| Formula | Symmetry | Theory | Second-order elastic constant C66 [GPa] |
|---|---|---|---|
| Nb₂Fe₅Co₂Ge₅ | P4/nmm | ML-r²SCAN | 93.1 |
| GdV₂SbS₃ | P-4 | ML-r²SCAN | 40.7 |
| Ta4N5 | I4/m | ML-r²SCAN | 181.9 |
| Sc₆NbAl₅ | Immm | ML-r²SCAN | 64.7 |
| K₂BaTa₂O₇ | I4/mmm | ML-r²SCAN | 83.3 |
| AgIn₃Sb₂Te₂ | P-4m2 | ML-r²SCAN+rVV10 | 10.1 |
| TiTaOs | P2/m | ML-r²SCAN | 115.0 |
| Ca₃Ni₈Ag | Cmcm | ML-r²SCAN | 48.7 |
| MnSn2O2Br2 | C2/m | ML-r²SCAN+U | 19.4 |
| Ca₂Ru₂Si₂Co | C2/m | ML-r²SCAN | 64.8 |
| AlTa4Ag5 | P4/mmm | ML-r²SCAN | 40.4 |
| Sr₂Ge(CrO₃)₃ | P-1 | ML-r²SCAN+U | 59.4 |